Learned estimates of DFT results for materials that may not exist (not first-principles results)

When hexagonal SnCuTb3S7 (P63, No. 173) is calculated with ML-r²SCAN, the largest longitudinal d is 19.9 pC/N.
When orthorhombic ZnAg2SiS4 (Pmn21, No. 31) is calculated with ML-r²SCAN, the largest longitudinal d is 6.0 pC/N.
We ran ML-r2SCAN+rVV10 and r2SCAN on trigonal ordered WTe0.5Se1.5 (P3m1, No. 156) and found that its largest longitudinal d is 1.5 pC/N.
When As4Se3S (P63mc) is calculated with ML-r2SCAN+rVV10 and r2SCAN, the largest longitudinal d is 9.4 pC/N.
When Er3NiGaS7 (P63) is calculated with ML-r2SCAN and HSE06, the largest longitudinal d is 8.9 pC/N.
When tetragonal GaLaAg2Se4 (I-4, No. 82) is calculated with ML-r2SCAN+rVV10 and r2SCAN, the largest longitudinal d is 14.0 pC/N.
We ran ML-r2SCAN+rVV10 and r2SCAN on monoclinic Sn2Zn2SbP3 (C2, No. 5) and found that its largest longitudinal d is 0.7 pC/N.
We ran ML-r²SCAN on rhombohedral RbZn2BO3Br2 (R32, No. 155) and found that its largest longitudinal d is 2.4 pC/N.
We ran ML-r2SCAN+rVV10 and r2SCAN on AgCuAl2S2Sb2 (C2) and found that its largest longitudinal d is 3.5 pC/N.
When tetragonal ordered Mg0.5Cd0.5Se (I-42d, No. 122) is calculated with ML-r2SCAN+rVV10 and r2SCAN, the largest longitudinal d is 5.7 pC/N.
We ran ML-r²SCAN on orthorhombic Mg2BAlS5 (Cmc21, No. 36) and found that its largest longitudinal d is 5.2 pC/N.
We ran ML-r2SCAN+rVV10 and r2SCAN on Zr4Al2CdSnSe13 (P21) and found that its largest longitudinal d is 11.1 pC/N.
When MnBa2SeS3 (P1) is calculated with ML-r2SCAN and HSE06, the largest longitudinal d is 7.4 pC/N.
We ran ML-r²SCAN on monoclinic MgCa2TeS2 (Cc, No. 9) and found that its largest longitudinal d is 17.2 pC/N.
We ran ML-r²SCAN on cubic OsNbAs (F-43m, No. 216) and found that its largest longitudinal d is 2.4 pC/N.
When Cd4Ta6O19 (I23) is calculated with ML-r²SCAN, the largest longitudinal d is 15.9 pC/N.
We ran ML-r2SCAN+U and HSE06 on Ca4V4O11 (Pm) and found that its largest longitudinal d is 5.1 pC/N.
When orthorhombic WO5As (P212121, No. 19) is calculated with ML-r2SCAN+U and HSE06, the largest longitudinal d is 1.9 pC/N.
We ran ML-r2SCAN+rVV10 and r2SCAN on tetragonal Zn3SiAs2S2 (P-4m2, No. 115) and found that its largest longitudinal d is 0.6 pC/N.
We ran ML-r2SCAN+rVV10 and r2SCAN on monoclinic Al2Cu2O3S (C2, No. 5) and found that its largest longitudinal d is 6.4 pC/N.
We ran ML-r²SCAN on Cd2SnGeZn4 (I-4) and found that its largest longitudinal d is 7.0 pC/N.
We ran ML-r²SCAN on triclinic Mg3LaP3 (P1, No. 1) and found that its largest longitudinal d is 6.6 pC/N.
When orthorhombic Ba3Ge2O7 (Fmm2, No. 42) is calculated with ML-r²SCAN, the largest longitudinal d is 5.8 pC/N.
When cubic Li10B14O25Br2 (F23, No. 196) is calculated with ML-r²SCAN, the largest longitudinal d is 0.9 pC/N.